Learned estimates of DFT results for known or invented materials.

Q: What does ML-r2SCAN give for Cu$_2$Al$_3$NbSr$_3$O$_{12}$ in P1, #1?
A: The average phonon frequency ⟨ω⟩ is 368 1/cm.